Please note that all values here are machine-learned estimates of the indicated method's results, not actual calculations or measurements. Some random noise has been added.

Applied to a substitutional Al atom at the boundary between Si(001) and a film of Ni (remark: an idealized interface), estimated r2SCAN gives the segregation energy (energy change on moving the dopant from inside the semiconductor to its most stable interface site) as -1.8 eV.
Estimated r2SCAN predicts the segregation energy per atom (most stable interface position minus a position inside the semiconductor) for Ga substituting for Si at the NiGa/SiGe(001) interface (remark: an idealized interface) to be about -0.5 eV.
The estimated r2SCAN functional places the best-site segregation energy (interface minus semiconductor interior) for substitutional Ga on the Si site in the interfacial region of Gd3Si5/Si(110) (remark: an idealized interface) at -0.9 eV.
The estimated r2SCAN number for the segregation energy (dopant energy at the best interface site minus that inside the semiconductor) of the Be_Si substitutional defect at the boundary between SiGe(110) and a film of Sc3Si5 (remark: an idealized interface) is -1.6 eV.
Going by estimated r2SCAN, the segregation energy (minimum dopant energy over interface sites minus its energy within the semiconductor) for the Pd interstitial where In (body-centred tetragonal) meets Ge(111) (remark: an idealized interface) should be -1.89 eV.
Estimated r2SCAN | interstitial Ru at the boundary between Si(110) and a film of Zn (remark: an idealized interface) | segregation energy (negative when the best interface site is more stable than a site inside the semiconductor) | -1.8 eV
